README: all listed values are machine-learned estimates of what the stated method would give and should not be cited as calculations or measurements. Some random noise has been added.

For B-ended aluminium diboride-type TaB2(0001) covered first with an amount of C equivalent to 1.14 ML and then with Pb(111) (remark: this method has passed no lab check, and failed one on pairs that react), ML-estimated r2SCAN+rVV10 gives the relaxed separation energy per unit area as about 0.54 J/m2.
Using ML-estimated r2SCAN+rVV10, we find that the relaxed work of separation (cost per unit area of detaching the film, with the impurity on the more favourable face) for the In(101)/tetragonal zirconia-type ZrO2(001) stack with S at 1.29 monolayer coverage between the layers (remark: this method failed a lab check: a work of adhesion's change between two substrates) is about 0.7 J/m².
We report the ML-estimated r2SCAN interfacial work of separation for the interface between Ta(110) and tetragonal zirconia-type ZrO2(001) containing H at 0.60 monolayer coverage (remark: not checked against measurements) as about 1.3 J/m2.
Within the ML-estimated r2SCAN approximation, the relaxed adhesion energy (work per area to split the interface, minimized over which surface keeps the impurity) for the K(110)/rock salt-type TiC(110) interface after the addition of 12.6 O atoms per square nanometre (remark: not checked against measurements) takes the value 1.5 J/m2.
Checked the ML-estimated r2SCAN work of separation (relaxed, with the impurity staying on whichever surface gives the lower energy) for an interface holding Cl at a coverage of 0.10 ML between Rh(111) and IrO2(110) (rutile structure) (remark: not checked against measurements) and got about 1.45 J/m².
Here the relaxed work of adhesion for Mo(110) on Co2Si-type Ni2Si(100) with 7.7 atoms/nm² of S between them (remark: this method has passed no lab check, and failed one on pairs that react) is given by ML-estimated r2SCAN+rVV10 as 1.54 J/m2.
When Cd(0001) on tetragonal zirconia-type ZrO2(101) with a sheet density of 1.2e15 B atoms per cm² between them (remark: not checked against measurements) is treated with ML-estimated r2SCAN, the work of separation (relaxed, with the impurity staying on whichever surface gives the lower energy) is 0.5 J/m².
With the ML-estimated r2SCAN functional, the interfacial work of separation (both surfaces relaxed, impurity retained by the one that binds it more strongly) for the Ag(001)/paratellurite-type TeO2(101) boundary decorated with N at a coverage of 1/3 ML (remark: not checked against measurements) works out to about 0.2 J/m2.
Property: work of separation after relaxation; system: an overlayer of Re(0001) on tetragonal zirconia-type HfO2(101) with 11.1 P atoms per square nanometre at the buried interface (remark: not checked against measurements); ML-estimated r2SCAN value: about 0.7 J/m².
In the case of Au(001) on anti-CdI2-type Nb2C(01-12) with C impurities at 1.1e15 cm⁻² where the two meet (remark: not checked against measurements), the separation energy per unit area (after relaxation, impurity kept on the side that minimizes the energy) from ML-estimated r2SCAN is 0.9 J/m2.
Property: relaxed separation energy per unit area; system: a layer of Cu3Au(111) on a substrate of Al-ended 211 MAX-type Ti2AlN(0001) with an amount of Cl equivalent to 0.12 ML sandwiched between them (remark: this method has passed no lab check, and failed one on pairs that react); ML-estimated r2SCAN+rVV10 value: 1.9 J/m².
